C₁₆H₁₀CoN₁₂ (space group C2/m)
functional: ML-r2SCAN+rVV10
electron effective mass: 15.4 m0

Ti5Al4V3Ag3O25 (space group P-3), (10-10) surface, from the bulk band edges
functional: ML-r2SCAN+U
valence band maximum below the vacuum level: 6.86 eV

SnBe2Se3 (space group Cmc21)
functional: ML-r2SCAN+rVV10
shear modulus μ: 34.4 GPa

Ho₄CoIn (space group C2/m)
functional: ML-r2SCAN+rVV10
remark: 4f levels left out
predicted band gap: 0.00 eV

NaLiRhF₅(112) slab (space group C2/c), from the bulk band edges
functional: ML-HSE06
valence band maximum below the vacuum level: 7.71 eV

Cs2LiIrBr6 (space group P-3m1), (0001) surface, from the bulk band edges
functional: ML-r2SCAN+rVV10
valence band maximum below the vacuum level: 5.29 eV

SrPb₂O₃(001) slab (space group Pnma)
functional: ML-r2SCAN
valence band maximum below the vacuum level: 4.58 eV

Ba₃Ge₂O₇ (space group Cmcm), O diffusion via vacancies, ion charge: -2, path: the easiest
functional: ML-HSE06 on a learned potential's paths
diffusion energy barrier: 0.49 eV